Machine-learning estimates, not calculations

ML-estimated r2SCAN+rVV10 run on Pm-3m Cu3Au(110) on R-3m B6P(10-11) (remark: this method failed a lab check: work of separation) finished: work of separation = 3.1 J/m²
ML-estimated r2SCAN+rVV10 run on Im-3m Mo(110) on P63/mmc GaSe(0001) (remark: this method failed a lab check: work of separation) finished: work of separation = 1.2 J/m²
ML-estimated r2SCAN+rVV10 run on P63/mmc Nb2GaC(0001) on C2/c LaNbO4(110) (remark: this method failed a lab check: work of separation) finished: work of separation = 1.4 J/m²
ML-estimated r2SCAN+rVV10 run on P-3m1 SrMg2N2(0001) on F-43m GaN(111)A finished: work of separation = 2.6 J/m²
ML-estimated r2SCAN+rVV10 run on CrSb(10-10) [P6_3/mmc]/Ta3B2(111) [P4/mbm] finished: work of separation = 3.4 J/m²
ML-estimated r2SCAN+rVV10 run on BN(110) [F-43m]/MgGeN2(010) [Pna2_1] finished: work of separation = 1.3 J/m²
ML-estimated r2SCAN+rVV10 run on P6/mmm ZrB2(10-11) on P63/mmc Zr(10-11) finished: work of separation = 4 J/m²
ML-estimated r2SCAN+rVV10 run on Cu(111)/orthorhombic perovskite-type CaZrO3(001) stack (remark: this method failed a lab check: a work of adhesion's change between two substrates) finished: work of separation = 1.1 J/m²